Estimates only: a machine-learned model predicted what each named method would give, and no value below is a calculation or measurement. Some random noise has been added.

The ML-r²SCAN+rVV10 result for the relaxed work of separation (cost per unit area of detaching the film, with the impurity on the more favourable face) of the Cd(0001)/CaO(110) (rock salt structure) junction incorporating 9.7 atoms of fluorine per square nanometre (remark: this method failed a lab check: a work of adhesion's change between two substrates) is about 2.7 J m-2.
Note that the ML-HSE06 complex binding energy for neutral defects (positive means attraction) for substitutional B on the Si site paired with the S interstitial in zincblende SiGe (compositionally ordered alloy) is 0.6 eV.
For ML MoTe2 in which the Mo vacancy has captured an adsorbed cobalt atom, ML-HSE06 gives the pair stabilization energy (energy saved by combining two neutral defects into a neutral complex) as about 2.65 eV.
[ML-r²SCAN] The relaxed work of adhesion for the Cr(110)-on-ZnO(10-10) (wurtzite structure) interface carrying carbon impurities at 8.0e14 cm⁻² (remark: not checked against measurements) is 1.1 J m-2.
For the association energy (neutral defects, energy released on pairing) for C on Se's site next to interstitial Na in zinc-blende ZnSe (F-43m), the ML-HSE06 value is about 2.86 eV.
The predicted stepwise interstitial binding energy for the complex formed when the Ta_i defect joins a complex of one vacancy and one B on adjoining lattice sites in α-germanium (remark: all defects neutral), using ML-HSE06, is 4.38 eV.
ML-r²SCAN+rVV10 predicts the relaxed adhesion energy (work per area to split the interface, minimized over which surface keeps the impurity) for Ni(001) in contact with TiO2-terminated SrTiO3(001) (cubic perovskite structure) across an interface containing 1/3 ML of nitrogen (remark: this method failed a lab check: a work of adhesion's change between two substrates) to be 1.1 J m-2.
Next is the complex formed by W on a lattice site and the Mo interstitial (W_Si–Mo_i) in diamond cubic elemental silicon (Fd-3m, cubic), where ML-HSE06 puts the E_bind (neutral defects, > 0 is attractive) at 2.1 eV.
The predicted interfacial segregation energy for Lu (hcp) on Si(111) with the niobium interstitial at the interface (remark: an idealized interface), using ML-r²SCAN, is -2.92 eV.
The short answer is that the ML-HSE06 complex binding energy for neutral defects (energy released on pairing) for a defect pair of a hafnium interstitial defect and a bromine atom occupying a selenium lattice site in 2H-Se2W is 0.27 eV.
The ML-HSE06 binding energy (energy released on pairing) for neutral pair from neutral constituents for Li on Ge's site next to vanadium on Ge's site in zinc-blende SiGe (F-43m, an ordered alloy) is about 1.6 eV.
In this work, the relaxed adhesion energy (work per area to split the interface, minimized over which surface keeps the impurity) for the V(110)/La2SiO5(-101) (X1 oxyorthosilicate structure) interface with 8.3 atoms of aluminum per square nanometre (remark: this method failed a lab check: a work of adhesion's change between two substrates) at the ML-r²SCAN+rVV10 level is about 1.4 J m-2.
ML-HSE06 binding energy (positive if they attract) (between neutral defects) for a defect pair of a sodium interstitial and a platinum interstitial in anatase (TiO<sub>2</sub>): 0.8 eV.
